Predictions of a model fitted to DFT (not calculations).

When the cubic Ca$_{3}$BiN(110)/ε-ZnO$_{2}$H$_{2}$(101) interface, fit 2 is calculated with ML-r2SCAN+rVV10 (remark: this method failed a lab check), the interfacial work of separation is 1.39 J/m^2. We ran ML-r2SCAN+rVV10 on Fm-3m Rb2O(110) on Fm-3m Cu(111), fit 3 (remark: this method failed a lab check) and found that its interfacial work of separation is 1.11 J/m^2.